Learned estimates of DFT results (not calculations):

[ML-r2SCAN+U] CdCo2F6 (space group P-31m): compressional wave velocity = 5.2 km s⁻¹
[ML-r2SCAN meta-GGA] Fe3Pt4Sb (space group I4/mmm): compressional wave velocity = 4.3 km s⁻¹
[ML-r2SCAN meta-GGA] CoNi2Ga6 (space group Cmm2): compressional wave velocity = 5.1 km s⁻¹
[ML-r2SCAN meta-GGA] LaPdIn4 (space group Pmma): compressional wave velocity = 3.5 km s⁻¹